At the ML-r²SCAN level, Zn3CdS4 in P-43m shows an ionic permittivity of 3.28.
According to ML-r²SCAN, Pd4Pt4Au in I4/mmm has an interband ε2 (0.75 eV) of 67.
According to ML-r2SCAN+rVV10, Cs4H2S in I41/amd has a hole mass (along c) of 4.6 m_e.
At the ML-r²SCAN level, Rb3AcTa2O8 in C2/m shows an electron density of states mass of 0.50 m_e.
According to ML-r²SCAN, Er3Sc7P4 in C2/m has a hydrostatic bulk modulus of 81 GPa.
According to ML-r2SCAN+rVV10 shifted to the HSE06 gap, Ag2SrCeSe4 in P2/m has a birefringence at 589 nm of 0.48.
At the ML-r²SCAN level, AuIrCa2 in Amm2 shows an absorption of a small sphere in water (700 to 1350 nm) of 6.00 μm²/μm³.
According to ML-r²SCAN, Zn8PtRh2 in Immm has a sunlight absorbed by an opaque piece of 37.0 %.
At the ML-r2SCAN+rVV10 level, a film of Pt(111) on HfN(110) (rock salt type) shows a spacing of 2.19 Å.
According to ML-r2SCAN+rVV10, R-3c IrF3(10-14) on Pmn21 Ag3PS4(110) has a shortest distance across of 2.18 Å.
At the ML-r²SCAN level, Co4Fe3Nb in Pmmm shows an interband ε2 (1.5 eV) of 29.7.
According to ML-r²SCAN, ScCa3 in P4/mmm has a plasmonic quality −ε1/ε2 at 633 nm of 1.30.